# ML estimates for real and hypothetical materials

ML-r2SCAN+rVV10 run on amorphous Nb54Al23Zr23 oxide (remark: a learned potential made the glass) finished: mean coordination of the cations = 5.60
ML-r2SCAN+rVV10 run on melt-quenched amorphous 66.7HfO2·20Sc2O3·13.3La2O3 (remark: a learned potential made the glass) finished: mean coordination of the cations = 6.35
ML-r2SCAN+rVV10 run on amorphous Si68Mo26Ca6 oxynitride with 12% N (remark: a learned potential made the glass) finished: mean coordination of the cations = 4.43
ML-r2SCAN+rVV10 run on melt-quenched amorphous 62Ta2O5·38Bi2O3 (remark: a learned potential made the glass) finished: mean coordination of the cations = 5.73
ML-r2SCAN+rVV10 run on melt-quenched amorphous Si0.85Ta0.09Al0.06O0.749N0.844 (remark: a learned potential made the glass) finished: mean coordination of the cations = 4.13
ML-r2SCAN+rVV10 run on melt-quenched amorphous 57.5La2O3·28.3SiO2·14.2ZrO2 (remark: a learned potential made the glass) finished: mean coordination of the cations = 6.29
ML-r2SCAN+rVV10 run on amorphous Ga38In35Hf27 oxide (remark: a learned potential made the glass) finished: mean coordination of the cations = 5.41
ML-r2SCAN+rVV10 run on melt-quenched amorphous 92.5ZnO·4.3In2O3·3.2Al2O3 (remark: a learned potential made the glass) finished: mean coordination of the cations = 4.20
ML-r2SCAN+rVV10 run on amorphous Si50Ta29Ca21 oxide (remark: a learned potential made the glass) finished: mean coordination of the cations = 4.93
ML-r2SCAN+rVV10 run on melt-quenched amorphous 70.9Ta2O5·29.1SiO2 (remark: a learned potential made the glass) finished: mean coordination of the cations = 5.28
ML-r2SCAN+rVV10 run on melt-quenched amorphous 32.5Y2O3·49TeO2·18.5ZrO2 (remark: a learned potential made the glass) finished: mean coordination of the cations = 5.58
ML-r2SCAN+rVV10 run on melt-quenched amorphous 84.4SiO2·15.6Ta2O5 (remark: a learned potential made the glass) finished: mean coordination of the cations = 4.33
ML-r2SCAN+rVV10 run on melt-quenched amorphous 56.2La2O3·43.8SiO2 (remark: a learned potential made the glass) finished: mean coordination of the cations = 6.16
ML-r2SCAN+rVV10 run on melt-quenched amorphous 83.5SiO2·9.9Al2O3·6.6SrO (remark: a learned potential made the glass) finished: mean coordination of the cations = 4.17
ML-r2SCAN+rVV10 run on amorphous Hf61Ta39 oxynitride with 57% N (remark: a learned potential made the glass) finished: mean coordination of the cations = 5.70
ML-r2SCAN+rVV10 run on melt-quenched amorphous 35.1Ta2O5·64.9BaO (remark: a learned potential made the glass) finished: mean coordination of the cations = 6.46